{"formula": "DyTaO4", "sg": "Pbcn", "case": "O vacancy", "xc": "ML-HSE06 hybrid DFT", "remark": "further charges may be stable; 4f levels left out", "transition level above valence band (+1/0) [eV]": 4.04}
{"formula": "tetragonal ordered Ga0.5In0.5As", "sg": "P-4m2", "case": "native indium interstitial", "xc": "ML-HSE06 hybrid DFT", "remark": "further charges may be stable", "transition level above valence band (+1/0) [eV]": 0.72}
{"formula": "orthorhombic calcium gallium sulfide (CaGa4S7)", "sg": "Pmn21", "case": "native sulfur interstitial", "xc": "ML-DD-RSH-CAM", "remark": "further charges may be stable", "transition level above valence band (+1/0) [eV]": 1.32}
{"formula": "tetragonal ThOSe (thorium oxyselenide)", "sg": "P4/nmm", "case": "platinum on the selenium site", "xc": "ML-HSE06 hybrid DFT", "remark": "further charges may be stable", "transition level above valence band (+1/0) [eV]": 0.49}